ML-DFT (r2SCAN) predicts that YHf2Ni9 (R-3m) has a cohesive energy E$_{c}$ including the spin-orbit interaction of 5.18 eV atom⁻¹.

ML-DFT (r2SCAN) gives Sc$_{3}$ZrCo$_{2}$ (#26) a cohesive energy E$_{c}$ including the spin-orbit interaction of 4.60 eV atom⁻¹.

ML-DFT (r2SCAN) predicts that SrHfCuSe$_{6}$S$_{7}$ (#74) has a cohesive energy E$_{c}$ including the spin-orbit interaction of 3.56 eV atom⁻¹.

ML-DFT (r2SCAN) predicts that Mg5Cu6Mn (Immm) has a cohesive energy E$_{c}$ including the spin-orbit interaction of 2.99 eV atom⁻¹.

ML-DFT (r2SCAN) gives Sc$_{2}$IrInN (#123) a cohesive energy E$_{c}$ including the spin-orbit interaction of 5.36 eV atom⁻¹.

ML-DFT (r2SCAN) gives ordered VZn$_{0.5}$Hg$_{0.5}$Ni$_{4}$Rh (#69) a cohesive energy E$_{c}$ including the spin-orbit interaction of 4.32 eV atom⁻¹.

ML-DFT (r2SCAN) predicts that Ca$_{4}$Pd$_{2}$IrAg (#36) has a cohesive energy E$_{c}$ including the spin-orbit interaction of 3.70 eV atom⁻¹.

ML-DFT (r2SCAN) predicts that Hf$_{4}$Zr$_{4}$Sn$_{4}$HCN$_{2}$ (#119) has a cohesive energy E$_{c}$ including the spin-orbit interaction of 5.86 eV atom⁻¹.

ML-DFT (r2SCAN) predicts that SrMg$_{10}$In$_{3}$Sn$_{3}$ (#157) has a cohesive energy E$_{c}$ including the spin-orbit interaction of 2.22 eV atom⁻¹.

ML-DFT (r2SCAN) gives Ba2CuAg (Pmc21) a cohesive energy E$_{c}$ including the spin-orbit interaction of 2.81 eV atom⁻¹.

ML-DFT (r2SCAN) gives Mg3Ir3Zn2B (P-62m) a cohesive energy E$_{c}$ including the spin-orbit interaction of 4.09 eV atom⁻¹.

ML-DFT (r2SCAN) gives Ba$_{6}$AgP$_{2}$ (#58) a cohesive energy E$_{c}$ including the spin-orbit interaction of 3.13 eV atom⁻¹.

ML-r²SCAN+rVV10 predicts that K$_{2}$PbI$_{4}$ (#65) has a cohesive energy E$_{c}$ including the spin-orbit interaction of 2.43 eV atom⁻¹.

ML-DFT (r2SCAN) gives Ba2SrCuGe2 (Pmmn) a cohesive energy E$_{c}$ including the spin-orbit interaction of 3.36 eV atom⁻¹.

ML-DFT (r2SCAN) predicts that LaPt2GaIn (P4/nmm) has a cohesive energy E$_{c}$ including the spin-orbit interaction of 4.79 eV atom⁻¹.

ML-DFT (r2SCAN) gives MnPt$_{7}$Ge$_{2}$Bi$_{2}$ (#139) a cohesive energy E$_{c}$ including the spin-orbit interaction of 4.48 eV atom⁻¹.